Estimates, from a fitted model

ML-estimated optical refractive index:
Pb₀.₄₁₂₈Mn₀.₁₀₃₂Cd₀.₃₉₈Sr₀.₀₈₅F₂ 1.7
CoCsSe₂ 2.6
GaAs₀.₀₆P₀.₉₄ 3.1
Cs₀.₈₈Na₀.₁₂FeS₂O₈ 1.7
Ag₂S₀.₉₆Cr₀.₀₄O₄ 1.8
N₂H₈PtBr₆ 2.0
Fe2SiO5 2.1
CaRb₂F₄ 1.4
Ca5H6C2F2 (P21/c) 2.0
Sn₂Tc₂H₁₆Cl₁₂O₁₁ 1.7
Cd₂Cr₃Na₂O₁₂ (P2₁3, #198) 2.0
Rb2SrMgCuF8 1.4
NH₄NiF₃ 1.5
Li₃Sr₃Sb₂F₁₉ 1.4
AsBa 2.9
CuCr₀.₉₃Mn₀.₀₇O₂ 2.5
BaTl3BrF4 1.9
CoCs₂I₄ 1.8
AlTlS₂ 2.5
HgCr₂N₀.₀₄S₃.₉₆ (Fd3̄m, #227) 3.2
CrBaBO₄ 1.9
EuCs₃I₆ 1.8
CeNd12Mn3S3N19 3.1
Pb₂Hf₂Eu₃Cl₃O₉ 2.1